Surrogate-model predictions

[ML-HSE06] polar orthorhombic HfO2, Sc at a site normally held by Hf and one B atom in place of a host Hf atom on neighbouring sites (remark: shallow levels aren't counted): E_C − ε(-3/-4) = 0.43 eV
[estimated HSE06] B1 MgO, C_O-Na_i complex (remark: shallow levels aren't counted): charge transition level (+1/0) below the conduction band minimum = 3.63 eV
[surrogate HSE06] zinc-blende InP (space group F-43m), nearest-neighbour pair of a single Cd atom replacing In and La occupying one In site (remark: shallow levels aren't counted): energy of the 0/-1 transition below the conduction band bottom = 1.23 eV
[ML-estimated HSE06 hybrid DFT] 3C-silicon carbide (space group F-43m, #216), pair made of an interstitial vanadium atom and substitutional S on the C site (remark: shallow levels aren't counted): transition level ε(4+/3+) measured down from the CBM = 1.81 eV
[ML-estimated HSE06] alpha-quartz GeO2, nearest-neighbor pair of a Cr atom at an interstitial site and Zr substituting for Ge (remark: shallow levels aren't counted): E_C − ε(+2/+1) = 2.44 eV
[ML-estimated HSE06] orthorhombic Si2N2O, C in place of one O atom next to S at an O site (remark: shallow levels aren't counted): CBM-referenced depth of ε(+2/+1) = 5.79 eV
[ML-HSE06] bulk 2H-WSe2, Mo occupying one W site with the Ga_W substitutional defect as its nearest neighbour (remark: shallow levels aren't counted): charge transition level (-2/-3) below the conduction band minimum = 0.33 eV
[ML-HSE06] wurtzite GaN (space group P63mc), F on the N site paired with interstitial Na (remark: shallow levels aren't counted): +3/+1 thermodynamic level below the CBM = 1.24 eV
[ML-estimated HSE06] beta-Ga2O3, substitutional S on the O site and Sr on the Ga sublattice on neighbouring sites (remark: shallow levels aren't counted): transition level below conduction band (+3/+1) = 2.49 eV
[ML-HSE06] theta-Al2O3 (space group C2/m), complex of Br on the O site and a F_O substitution (remark: shallow levels aren't counted): +2/0 transition level relative to the CBM (downward) = 1.43 eV
[ML-HSE06] baddeleyite (ZrO2), nearest-neighbor pair of S substituting for O and Nb substituting for Zr (remark: shallow levels aren't counted): -1/-2 level below the conduction band minimum = 0.04 eV
[estimated HSE06] anatase TiO2, phosphorus atom occupying an oxygen site next to an iron interstitial (remark: shallow levels aren't counted): E_C − ε(+8/+7) = 2.4 eV
[surrogate HSE06] wurtzite AlN (space group P63mc), nearest-neighbor pair of an Y_Al substitution and Fe in place of one Al atom (remark: shallow levels aren't counted): transition level below conduction band (+1/0) = 5.05 eV
[ML-predicted HSE06] In0.5Ga0.5As, with In and Ga in alternate (001) planes (the real alloy is mostly random), K on Ga's site next to Sc on In's site (remark: shallow levels aren't counted): depth of the 0/-1 level below the CBM = 0.29 eV
[ML-estimated HSE06] β-Si3N4, Lu_Si-Se_N pair (remark: shallow levels aren't counted): +2/+1 transition level relative to the CBM (downward) = 5.75 eV
[surrogate HSE06] tungstenite (WS2) (space group P63/mmc), substitutional Sr on the W sublattice beside a F atom occupying a S site (remark: shallow levels aren't counted): 0/-1 level below the conduction band minimum = 1.15 eV